* La2Ni6Ga (space group P-3m1): ML-DFT (r2SCAN) energy of the lowest plasmon mode 13 eV
* Ca-Pt-Bi compound CaPtBi (space group F-43m): ML-r2SCAN+rVV10 energy of the lowest plasmon mode 4 eV
* Ba-Pd-Tl compound BaPd₃Tl (space group Imma): ML-DFT (r2SCAN) energy of the lowest plasmon mode 8 eV
* manganese magnesium silicide Mn₂MgSi (space group F-43m): ML-DFT (r2SCAN) energy of the lowest plasmon mode 17 eV